Machine-learning estimates, not calculations

## Hf2Ge(101)/AlB2-type YSi2(10-10) junction
estimated r2SCAN+rVV10 results
W_sep: 2.95 J m-2

## TiSi(110)/BaAg5(0001) junction
estimated r2SCAN+rVV10 results
W_sep: 1.91 J m-2

## Ti2AlC(0001)/BaCO3(100) junction
estimated r2SCAN+rVV10 results
remark: this method failed a lab check: work of separation
W_sep: 1.52 J m-2

## VH2(110)/CuSe2(010) junction
estimated r2SCAN+rVV10 results
W_sep: 1.46 J m-2

## RbDyO2(10-11)/MgGeP2(110) junction
estimated r2SCAN+rVV10 results
W_sep: 0.82 J m-2

## Be(0001)/WO2(111) interface
estimated r2SCAN+rVV10 results
remark: this method has passed no lab check, and failed one on pairs that react
W_sep: 1.68 J m-2

## Mo5Si3(100)/NbTe4(100) junction
estimated r2SCAN+rVV10 results
W_sep: 2 J m-2

## Pt2Si3(0001)/Zr2InN(0001) junction
estimated r2SCAN+rVV10 results
W_sep: 4.13 J m-2